Every entry in this file is a machine-learned estimate of what the listed functional would return, not a calculated or measured result. Some random noise has been added.

For a single Mg atom replacing Ge at an interface site in the PdIn/Ge(001) stack (remark: an idealized interface), we find the ML-r2SCAN interfacial segregation energy (energy at the preferred interface site, taking the semiconductor interior as zero) to be -2.46 eV.
The entry for the B-on-Si substitution at the boundary between Si(111) and a film of YGe (remark: an idealized interface) records the ML-r2SCAN best-site segregation energy (interface minus semiconductor interior) as -0.4 eV.
The short answer is that the ML-r2SCAN segregation energy (final minus initial energy as the dopant leaves the semiconductor interior for the best interface site) for the ErSi/Ge(001) heterointerface hosting an extra Mo atom between lattice sites (remark: an idealized interface) is -1.72 eV.
Here the interfacial segregation energy (energy at the preferred interface site, taking the semiconductor interior as zero) for an interstitial Zr atom at the interface between amorphous Ga0.7La0.3O1.5 and Si(001) (remark: an idealized interface; a learned potential made the glass) is given by ML-r2SCAN as about -2.95 eV.
Note that the ML-r2SCAN best-site segregation energy (interface minus semiconductor interior) for Ti at an interstitial site at the junction of CuAl and Si(001) (remark: an idealized interface) is -1.6 eV.
The ML-r2SCAN functional places the interfacial segregation energy (energy at the preferred interface site, taking the semiconductor interior as zero) for the Cu interstitial at the buried interface of YZn-covered Si(110) (remark: an idealized interface) at about -1.2 eV.
Going by ML-r2SCAN, the segregation energy (minimum dopant energy over interface sites minus its energy within the semiconductor) for the Mo2B/Si(001) interface with the Cr_i defect (remark: an idealized interface) should be -2.18 eV.
Note on an extra Ru atom between lattice sites at the buried interface of Re (hcp)-covered SiGe(110) (remark: an idealized interface): interface segregation energy (referenced to the dopant inside the semiconductor, negative if the best interface site attracts it) with ML-r2SCAN is -2.5 eV.
In the ML-r2SCAN description of the Zn-on-Si substitution at the buried interface of amorphous ScTaO4-covered Si(001) (remark: an idealized interface; a learned potential made the glass), the dopant segregation energy (positive if the dopant prefers the semiconductor interior to every interface site) is -1.4 eV.
The ML-r2SCAN interface segregation energy (referenced to the dopant inside the semiconductor, negative if the best interface site attracts it) for the Pt_i defect at the buried interface of GdSi-covered Si(110) (remark: an idealized interface) is -3.9 eV.
Our ML-r2SCAN estimate of the interface segregation energy for the Ta_i defect at the plane of contact between ZrGe2 and Ge(111) (remark: an idealized interface) is -2.64 eV.
For substitutional C at the interface of amorphous Si0.6Ca0.4O1.16N0.29 on SiGe(001) (remark: an idealized interface; a learned potential made the glass), the ML-r2SCAN segregation energy per dopant atom is -0.7 eV.
For substitutional B in the interfacial region of Cu3Se2/Si(110) (remark: an idealized interface), the segregation energy per dopant atom expected from ML-r2SCAN is about -0.96 eV.
The ML-r2SCAN prediction for the interfacial segregation energy of the amorphous Sc0.8Y0.2O1.5/Si(001) heterointerface hosting interstitial Ta (remark: an idealized interface; a learned potential made the glass) is about 0.48 eV.
The short answer is that the ML-r2SCAN segregation energy (minimum dopant energy over interface sites minus its energy within the semiconductor) for the PtIn2/Ge(001) heterointerface hosting Al at a site normally held by Ge (remark: an idealized interface) is -1.2 eV.
